ML-DFT-r2SCAN predicts that Ba$_2$Sc$_2$ZnS$_2$O$_{12}$ (R-3, No. 148) (at 300 K) has a median mean free path of heat carriers of 21.6 nm.
ML-DFT-r2SCAN predicts that Ba2ErRuO6 (Fm-3m) (at 300 K) has a median mean free path of heat carriers of 20.8 nm.
ML-DFT-r2SCAN gives ZnVO$_3$Br (P2$_1$/m, No. 11) (at 300 K) a median mean free path of heat carriers of 2.59 nm.
ML-DFT-r2SCAN gives Fe$_4$PtWO$_{11}$ (C2/c, No. 15) (at 300 K) a median mean free path of heat carriers of 50 nm.
ML-r2SCAN+rVV10 gives TlFe$_2$Se$_3$ (Cmcm, No. 63) (at 300 K) a median mean free path of heat carriers of 2.56 nm.
ML-r2SCAN+U gives lanthanum titanium trioxide (Pnma, No. 62) (at 300 K) a median mean free path of heat carriers of 35.8 nm.
ML-DFT-r2SCAN predicts that Ga$_3$BO$_6$ (P-1, No. 2) (at 300 K) has a median mean free path of heat carriers of 57 nm.
ML-DFT-r2SCAN gives SrAl2O4 (P21) (at 300 K) a median mean free path of heat carriers of 28.0 nm.